Task: estimate the ML-r2SCAN+rVV10 result for rhombohedral CaIn₄MnS₈ [R3m, no. 160].
Answer: optical absorption per unit volume of a small spherical particle in water between 700 and 1350 nm 0.96 μm²/μm³

Q: What does ML-r2SCAN+rVV10 give for monoclinic CdZrSe₃ [P2₁/m, no. 11] (T = 300 K)?
A: The κ_lat (c axis) is 0.79 W/(m K).